A fitted model's guesses for materials that may not exist (not first-principles results):

Y3AlS6 [Cmc2_1]; ML-r2SCAN+rVV10; effective mass of holes: 0.99 m0
SrCdSnS4 [R3]; ML-r2SCAN+rVV10; effective mass of holes: 2.00 m0
Ca8MnGe3BiP9 [P1]; ML-r2SCAN+rVV10, averaged at 300 K; direction-averaged hole mass: 2.29 m0
Ba3LiPaSb2S9 [P4/nbm]; ML-HSE06 with spin-orbit coupling where it matters, averaged at 300 K, over all directions; ⟨m_h*⟩ (HSE06): 0.97 m0